Approximate values from a learned model for real and hypothetical materials:

According to ML-HSE06 + SOC, a Ga₀.₁₂₅In₀.₈₇₅As/Ga₀.₃₇₅In₀.₆₂₅P heterostructure grown on GaAs(001) (remark: this method failed a lab check) has a hole barrier from the first layer into the second of 0.7 eV.
According to ML-HSE06 + SOC, a GaAs/In₀.₂₅Al₀.₅₆₂₅Ga₀.₁₈₇₅As heterostructure grown on InP(001) (remark: this method failed a lab check) has a hole barrier from the first layer into the second of 0.4 eV.
At the ML-HSE06 + SOC level, an Al₀.₆₂₅In₀.₃₇₅As/AlP heterostructure grown on In₀.₃₇₅Ga₀.₆₂₅P(001) (remark: this method failed a lab check) shows a hole barrier from the first layer into the second of 0.8 eV.
At the ML-HSE06 + SOC level, a Ga₀.₀₆₂₅In₀.₉₃₇₅As/In₀.₄₃₇₅Al₀.₅₆₂₅As₀.₈₇₅P₀.₁₂₅ heterostructure grown on In₀.₅Ga₀.₅As(001) (remark: this method failed a lab check) shows a hole barrier from the first layer into the second of 0.5 eV.
According to ML-HSE06 + SOC, Si0.71875Ge0.28125/Si0.9375Ge0.0625 on Si0.75Ge0.25(001) (remark: this method failed a lab check) has a hole barrier from the first layer into the second of 0.1 eV.
According to ML-HSE06 + SOC, an In₀.₅₆₂₅Ga₀.₄₃₇₅As₀.₁₂₅P₀.₈₇₅/Ga₀.₁₈₇₅Al₀.₈₁₂₅Sb heterostructure grown on In₀.₃₆Ga₀.₆₄As(110) (remark: this method failed a lab check) has a hole barrier from the first layer into the second of -1.0 eV.
At the ML-HSE06 + SOC level, an In₀.₁₈₇₅Al₀.₀₆₂₅Ga₀.₇₅As/Ge heterostructure grown on GaAs(001) (remark: this method failed a lab check) shows a hole barrier from the first layer into the second of -0.5 eV.
At the ML-HSE06 + SOC level, a Ge₀.₇₈₁₂₅Si₀.₂₁₈₇₅/In₀.₃₁₂₅Al₀.₆₈₇₅As₀.₃₁₂₅P₀.₆₈₇₅ heterostructure grown on Si₀.₂₅Ge₀.₇₅(001) (remark: this method failed a lab check) shows a hole barrier from the first layer into the second of 1.0 eV.
According to ML-HSE06 + SOC, an AlAs/Mg₀.₇₅Zn₀.₂₅Se heterostructure grown on InAs(001) (remark: this method failed a lab check) has a hole barrier from the first layer into the second of 1.2 eV.
At the ML-HSE06 + SOC level, an In₀.₅Ga₀.₅As₀.₇₅P₀.₂₅/AlP₀.₃₁₂₅As₀.₆₈₇₅ heterostructure grown on InP(110) (remark: this method failed a lab check) shows a hole barrier from the first layer into the second of 0.4 eV.
According to ML-HSE06 + SOC, an InSb₀.₀₆₂₅As₀.₉₃₇₅/Ga₀.₄₃₇₅In₀.₅₆₂₅As heterostructure grown on InP(110) (remark: this method failed a lab check) has a hole barrier from the first layer into the second of 0.3 eV.
According to ML-HSE06 + SOC, an Al₀.₁₂₅In₀.₈₇₅Sb/GaSb heterostructure grown on InAs(001) (remark: this method failed a lab check) has a hole barrier from the first layer into the second of 0.2 eV.
According to ML-HSE06 + SOC, a GaSb₀.₅₆₂₅P₀.₄₃₇₅/AlSb₀.₆₂₅As₀.₃₇₅ heterostructure grown on GaSb(001) (remark: this method failed a lab check) has a hole barrier from the first layer into the second of 0.4 eV.
At the ML-HSE06 + SOC level, a GaAs/Al₀.₅In₀.₅P heterostructure grown on In₀.₁₈₇₅Al₀.₈₁₂₅P(001) (remark: this method failed a lab check) shows a hole barrier from the first layer into the second of 0.8 eV.
At the ML-HSE06 + SOC level, a Ga₀.₁₈₇₅In₀.₈₁₂₅As/Al₀.₂₅Ga₀.₇₅As₀.₄₃₇₅Sb₀.₅₆₂₅ heterostructure grown on InP(110) (remark: this method failed a lab check) shows a hole barrier from the first layer into the second of -0.2 eV.
According to ML-HSE06 + SOC, Hg0.1875Zn0.3125Cd0.5S/Si0.90625Ge0.09375 on Si0.5Ge0.5(001) (remark: this method failed a lab check) has a hole barrier from the first layer into the second of -1.0 eV.
At the ML-HSE06 + SOC level, a Ge₀.₅₆₂₅Si₀.₄₃₇₅/InP heterostructure grown on GaSb(001) (remark: this method failed a lab check) shows a hole barrier from the first layer into the second of 0.7 eV.
According to ML-HSE06 + SOC, a Ga₀.₃₁₂₅In₀.₆₈₇₅As/Mg₀.₄₃₇₅Zn₀.₅₆₂₅S heterostructure grown on CdS(001) (remark: this method failed a lab check) has a hole barrier from the first layer into the second of 1.6 eV.
According to ML-HSE06 + SOC, a Ge₀.₅₆₂₅Si₀.₄₃₇₅/Ge₀.₅Si₀.₅ heterostructure grown on Ge(110) (remark: this method failed a lab check) has a hole barrier from the first layer into the second of 0.0 eV.
At the ML-HSE06 + SOC level, an In₀.₀₆₂₅Al₀.₃₇₅Ga₀.₅₆₂₅As/In₀.₅Al₀.₁₂₅Ga₀.₃₇₅P heterostructure grown on GaAs(001) (remark: this method failed a lab check) shows a hole barrier from the first layer into the second of 0.4 eV.
According to ML-HSE06 + SOC, In0.6875Ga0.3125As0.625Sb0.375/AlAs0.125Sb0.875 on In0.125Al0.875Sb(001) (remark: this method failed a lab check) has a hole barrier from the first layer into the second of 0.2 eV.
At the ML-HSE06 + SOC level, a Ga₀.₅In₀.₅As/In₀.₆₈₇₅Al₀.₃₁₂₅As₀.₆₂₅Sb₀.₃₇₅ heterostructure grown on In₀.₂₅Al₀.₇₅As(001) (remark: this method failed a lab check) shows a hole barrier from the first layer into the second of -0.5 eV.
According to ML-HSE06 + SOC, a GaP₀.₂₅As₀.₇₅/AlAs heterostructure grown on Ge(110) (remark: this method failed a lab check) has a hole barrier from the first layer into the second of 0.5 eV.
According to ML-HSE06 + SOC, an Al₀.₆₈₇₅In₀.₃₁₂₅As/AlAs₀.₆₈₇₅P₀.₁₈₇₅Sb₀.₁₂₅ heterostructure grown on GaAs(001) (remark: this method failed a lab check) has a hole barrier from the first layer into the second of 0.1 eV.